Gd2OSe2 (Pnma), (010) surface, from the bulk band edges; ML-hybrid DFT (HSE06); VBM depth below vacuum 5.9 eV
ML ZrSe2 in contact with VTe2; ML-r²SCAN+rVV10 with HSE06 band edges (remark: this method failed a lab check); n-type barrier height 0.2 eV
Au2BaSb2 (P21/m, #11), neutral vacant barium site, Ba-rich; ML-DFT (r2SCAN); E_f 3.9 eV
Pm-3m Ni3Ge(110) on P63/mmc MoTe2(0001); ML-r²SCAN+rVV10 (remark: this method failed a lab check); separation work 1.6 J/m^2